Surrogate-model predictions

estimated HSE06 hybrid DFT run on 3C-silicon carbide [F4̄3m], vacancy-Cl pair (V_Si–Cl_C) finished: E_bind ((Cl_C-V_Si)⁻ formed from Cl_C⁺ + V_Si⁻ + e⁻, positive if bound) = 5.05 eV
estimated HSE06 hybrid DFT run on diamond-cubic Ge [Fd-3m], Al on Ge's site next to Li on Ge's site (remark: shallow levels aren't counted) finished: double acceptor level (-/2-) below Ec = 0.51 eV
ML-predicted r2SCAN meta-GGA run on ZnSe [F-43m], P migration by the vacancy mechanism, zinc-blende, on Se's site, paired with a vacancy of Se, charge +1 finished: migration barrier = 1.65 eV
surrogate HSE06 hybrid DFT run on α-quartz SiO2 [P3221], Mg on Si's site next to interstitial Cu finished: E_bind (neutral defects, positive if bound) = 7.02 eV